Estimated by a model fitted to DFT

Within ML-HSE06, Mg substituting for W adjacent to one P atom in place of a host Se atom in 2H-WSe2 (P63/mmc) (remark: shallow levels aren't counted) is found to have a transition level below conduction band (+1/0) of 1.38 eV.
Within surrogate HSE06, Se on C's site next to Sn on C's site in C (Fd-3m) (remark: shallow levels aren't counted) is found to have a CBM-referenced depth of ε(+1/0) of 2.25 eV.